# Properties predicted by machine learning for materials that may not exist (not simulated directly)

1. orthorhombic B4Ba2Lu2MgO12 in Pnma, orthorhombic: ML-r2SCAN0 total (electronic + ionic) dielectric constant 10